Estimates for ideal, clean interfaces

{"formula": "Fd-3m LaNi2(110) on P-3m1 Zr5Te6(11-20)", "xc": "ML-estimated r2SCAN+rVV10", "work of interfacial separation [J m-2]": 2.21}
{"formula": "Fm-3m LaS(100) on I4/mmm In(001)", "xc": "ML-estimated r2SCAN+rVV10", "work of interfacial separation [J m-2]": 1.12}
{"formula": "Mo(110) on TaB(111) (CrB structure)", "xc": "ML-estimated r2SCAN+rVV10", "remark": "this method has passed no lab check, and failed one on pairs that react", "work of separation (WoS) [J m-2]": 5.08}
{"formula": "PtSi(101) on top of Hf5Al3N(0001)", "xc": "ML-estimated r2SCAN+rVV10", "work of interfacial separation [J m-2]": 3.61}
{"formula": "I4/mcm Zr2Si(101) on Cmcm BaCu4S3(010)", "xc": "ML-estimated r2SCAN+rVV10", "remark": "this method failed a lab check: work of separation", "work of interfacial separation [J m-2]": 1.81}
{"formula": "Fe3O4(110) on top of cubic CdS(110)", "xc": "ML-estimated r2SCAN+rVV10", "remark": "this method failed a lab check: work of separation", "work of interfacial separation [J m-2]": 1.04}
{"formula": "Co2MnAl(110) on top of Ir2P(110)", "xc": "ML-estimated r2SCAN+rVV10", "work of interfacial separation [J m-2]": 4.6}
{"formula": "CuAu3(100) on top of LaBr3(10-10)", "xc": "ML-estimated r2SCAN+rVV10", "remark": "this method failed a lab check: work of separation", "work of interfacial separation [J m-2]": 0.49}